Estimates, from a fitted model

Columns: ML-estimated band gap [eV]; ML-estimated enthalpy of formation ΔH_f [eV per atom]; ML-estimated volume per atom [Å³]; ML-estimated volume modulus [gigapascals]; ML-estimated relative permittivity
Cs₂PbI₁.₇₆Cl₂.₂₄Br₂, 2.1 -1.37 38.4 12 11
RhBr₃ (rhodium bromide), 1.5 -0.59 25.5 24 6.4
K₃Er₀.₀₈Tb₀.₉₂Br₆, 5.0 -2.11 35.8 14 6.3
B₇.₅As₃.₂P₀.₈I₆, 2.2 -0.07 26.0 19 6.8
NaTa₀.₀₄Nb₀.₉₆O₃, 3.4 -2.71 12.04 120 51
Cu₂GeSe₂.₂₆S₀.₇₄, 1.1 -0.31 20.8 69 14
C8.99Si0.01H8 (space group P21/c), 4.3 0.06 9.80 6.1 2.9
Sn₀.₈Ca₀.₂Se, 0.76 -0.75 26.9 48 62
KNdZnS₃, 3.1 -1.75 25.3 34 11
ScSb2AsO5, 3.0 -1.97 16.06 47 14
Cs₄Cu₀.₉₈Ag₀.₀₂Sb₂Cl₁₂, 1.3 -1.55 31.3 16 9
RbNdSe₂O₆, 4.6 -1.99 17.15 35 9
KIr2S6, 1.2 -0.59 19.55 65 11
CaZnS₀.₉₄Se₀.₀₆O, 3.8 -2.14 17.69 77 10
B₄.₅Al₁.₅TeS₁₂, 2.6 -0.56 22.4 18 6.6
LiCu₃HfSe₄ (space group P4̄3m, no. 215), 2.3 -0.84 21.3 49 7.9
CsSbTe₁.₅S₀.₅, 0.9 -0.64 39.0 16 17
Ba₂V₂(SeO₅)₃, 2.8 -1.89 14.64 43 11
LaKS₄, 2.5 -1.51 25.6 38 10
AsCsGd₂S₇, 2.5 -1.37 26.1 32 11
Fe(BrO₃)₃, 2.5 -0.25 14.77 33 9
Ta3ClS4, 0.74 -1.23 18.72 74 14
Na₂CuSbSe₃, 1.4 -0.70 24.6 26 17
Sm₃Nb₂Ga₅O₁₇, 3.7 -2.87 12.34 140 20